Approximate values from a learned model

ML-r2SCAN+rVV10 with HSE06 band edges run on Rb2ZrAs2 [Ibam, orthorhombic], As self-interstitial, Δμ at the growth limit of lowest defect ΔHf (remark: further charges may be stable) finished: formation energy with Fermi level in mid gap = 1.0 eV
ML-DFT (r2SCAN) run on GaP3N6 [Fdd2, orthorhombic], evaluated at temperature T = 300 K finished: isotopically pure lattice thermal conductivity = 16 W/(m K)
ML-r2SCAN+rVV10 run on InNb3O9 [P21/c], (010) surface finished: ionization potential = 7.5 eV
an ML model of a learned potential run on non-crystalline Al0.41Si0.38Mg0.16Sc0.05O1.61 finished: density = 2.6 g/cm³